# Approximate values from a learned model for real and hypothetical materials

Cu3Au (111) bonded to PbWO4 (101) | ML-r²SCAN+rVV10 (remark: this method failed a lab check) | W_sep: 0.58 J/m2
K(110) on YF3(001) (β-YF3 structure) | ML-r²SCAN+rVV10 (remark: this method failed a lab check) | W_sep: 0.53 J/m2
CuPd (110) bonded to ScN (001) | ML-r²SCAN+rVV10 (remark: this method failed a lab check) | W_sep: 1.93 J/m2
Nb(110) on N-ended TaN(10−12) (tungsten carbide structure) | ML-r²SCAN+rVV10 (remark: this method failed a lab check) | W_sep: 4.01 J/m2
K(110) on B-ended ReB2(0001) (rhenium diboride structure) | ML-r²SCAN+rVV10 (remark: this method failed a lab check) | W_sep: 1.23 J/m2
Ni (001) bonded to TiAl-terminated Ti3AlN (001) | ML-r²SCAN+rVV10 (remark: this method failed a lab check) | W_sep: 4.43 J/m2
Al (001) bonded to diamond-type C (111) | ML-r²SCAN+rVV10 (remark: this method failed a lab check) | W_sep: 1.02 J/m2
Rh (001) bonded to NiGe (011) | ML-r²SCAN+rVV10 (remark: this method failed a lab check) | W_sep: 3.76 J/m2
Ni (111) bonded to Mo2C (101) | ML-r²SCAN+rVV10 (remark: this method failed a lab check) | W_sep: 4.09 J/m2
Re (0001) bonded to Sn-terminated Zr2SnC (0001) | ML-r²SCAN+rVV10 (remark: this method failed a lab check) | W_sep: 3.37 J/m2
TiAl(101) on NbO(110) (niobium monoxide structure) | ML-r²SCAN+rVV10 (remark: this method failed a lab check) | W_sep: 3.28 J/m2
Cd (0001) bonded to NbC (001) | ML-r²SCAN+rVV10 (remark: this method failed a lab check) | W_sep: 1.09 J/m2
Ni(001) on WB(110) (α-MoB structure) | ML-r²SCAN+rVV10 (remark: this method failed a lab check) | W_sep: 4.48 J/m2
Mo (110) bonded to B-terminated AlB2 (10−14) | ML-r²SCAN+rVV10 (remark: this method failed a lab check) | W_sep: 4.21 J/m2
Sb (0001) bonded to Ni2Si (101) | ML-r²SCAN+rVV10 (remark: this method failed a lab check) | W_sep: 1.44 J/m2
Fe (110) bonded to HfC (001) | ML-r²SCAN+rVV10 (remark: this method failed a lab check) | W_sep: 3.17 J/m2
Ir (111) bonded to NiSi (011) | ML-r²SCAN+rVV10 (remark: this method failed a lab check) | W_sep: 4.06 J/m2
Al3Sc (111) bonded to BaO (110) | ML-r²SCAN+rVV10 (remark: this method failed a lab check) | W_sep: 1.41 J/m2
Ir (001) bonded to CaTiO3 (001) | ML-r²SCAN+rVV10 (remark: this method failed a lab check) | W_sep: 1.54 J/m2
Ce(001) on SrF2(110) (fluorite structure) | ML-r²SCAN+rVV10 (remark: this method failed a lab check) | W_sep: 0.71 J/m2
Au(001) on Y2SiO5(001) (X2 oxyorthosilicate structure) | ML-r²SCAN+rVV10 (remark: this method failed a lab check) | W_sep: 0.83 J/m2
CuZn(110) on Ni2Si(100) (Co2Si structure) | ML-r²SCAN+rVV10 (remark: this method failed a lab check) | W_sep: 3.10 J/m2
Sc (0001) bonded to TiN (110) | ML-r²SCAN+rVV10 (remark: this method failed a lab check) | W_sep: 4.00 J/m2
NiAl (110) bonded to TiSi (210) | ML-r²SCAN+rVV10 (remark: this method failed a lab check) | W_sep: 2.80 J/m2